Estimates for ideal, clean interfaces

I4/mmm Pt2Si(112) on P-3m1 La2O2Se(0001) by ML-estimated r2SCAN+rVV10 (remark: this method failed a lab check: work of separation) → interfacial work of separation 1.1 J/m²
Cu₃TaTe₄(100) (P-43m) with a BaHCl(001) (P4/nmm) overlayer by ML-estimated r2SCAN+rVV10 → interfacial work of separation 0.4 J/m²
LaAsTe(001) (Pnma) with an YSi₂(10-10) (P6/mmm) overlayer by ML-estimated r2SCAN+rVV10 (remark: this method failed a lab check: work of separation) → interfacial work of separation 1 J/m²
Pnma Ir2Si(001) on Fm-3m Ar(100) by ML-estimated r2SCAN+rVV10 (remark: this method failed a lab check: work of separation) → interfacial work of separation 0.2 J/m²
K₂Te(110) (Fm-3m) with an Au(110) (Fm-3m) overlayer by ML-estimated r2SCAN+rVV10 (remark: this method failed a lab check: work of separation) → interfacial work of separation 1 J/m²
Ag(001)/NbN(110) interface by ML-estimated r2SCAN+rVV10 (remark: this method has passed no lab check, and failed one on pairs that react) → interfacial work of separation 2.2 J/m²
PbSe(100) (Fm-3m) with a Pt₂Si(100) (I4/mmm) overlayer by ML-estimated r2SCAN+rVV10 (remark: this method failed a lab check: work of separation) → interfacial work of separation 1.2 J/m²
Fd-3m HfW2(100) on Fd-3m YRh2(110) by ML-estimated r2SCAN+rVV10 → interfacial work of separation 4.9 J/m²
YVO₄(110) (I4₁/amd) with a MgCu₂(100) (Fd-3m) overlayer by ML-estimated r2SCAN+rVV10 (remark: this method failed a lab check: work of separation) → interfacial work of separation 1.1 J/m²
P42/mnm CoGa3(111) on Pm-3m TmAu(111) by ML-estimated r2SCAN+rVV10 → interfacial work of separation 2.7 J/m²
Nb(110)/Ti-terminated CaTiO₃(010) interface by ML-estimated r2SCAN+rVV10 (remark: this method failed a lab check: a work of adhesion's change between two substrates) → interfacial work of separation 2.5 J/m²
Imm2 Cu2GeTe3(101) on Fd-3m LaNi2(100) by ML-estimated r2SCAN+rVV10 → interfacial work of separation 2.5 J/m²
PtCoO₂(0001) (R-3m) with an YMg(100) (Pm-3m) overlayer by ML-estimated r2SCAN+rVV10 → interfacial work of separation 5.9 J/m²
TiGa₃(001) (I4/mmm) with a Ti₅Al₂C₃(0001) (R-3m) overlayer by ML-estimated r2SCAN+rVV10 → interfacial work of separation 4.2 J/m²
Pb₂OClF(001) (Cmme) with a NaScO₂(0001) (R-3m) overlayer by ML-estimated r2SCAN+rVV10 → interfacial work of separation 0.5 J/m²
BaTiO₃(010) (Amm2) with an AlF₃(11-20) (R-3c) overlayer by ML-estimated r2SCAN+rVV10 → interfacial work of separation 1.4 J/m²